Crystal; Space group; System; Method; Remark; E(1+/0) - E_VBM [eV]
rhombohedral ZnInAsTe; R3m, no. 160; B substitutional on As (B(As)); ML-HSE06; further charges may be stable; 0.0